Al(Fe) alloy at 750 K by ML-r2SCAN => free energy of segregation to grain boundaries -0.35 eV
W2InNaO8 in C2/c by ML-r2SCAN => bulk modulus 104 GPa
Ba5Sb2O10 in Cmc21 by ML-r2SCANh (remark: without LO-TO splitting) => highest zone-center phonon 729 cm⁻¹
amorphous SiO2–HfO2 dielectric stack incorporating a layer of Dy–Mo–O with cation fractions of 50% Dy and 50% Mo by ML-r2SCAN (remark: a learned potential made the glass; this method failed a lab check; the HfO2 is largely crystalline) => threshold shift -0.237 V
TiS2 contact to ML Bi2Te3 by ML-r2SCAN+rVV10 => unrelaxed work of separation 0.26 J/m²
ZnSr3O4 in Pnma by ML-r2SCAN+rVV10 => shear modulus 47.1 GPa
Bi8Pt3Ru in P2/m by ML-r2SCAN+rVV10 => bulk modulus 96 GPa
Pt(001) on NiGe(111) by ML-r2SCAN+rVV10 (remark: this method failed a lab check) => work of separation 3.72 J/m²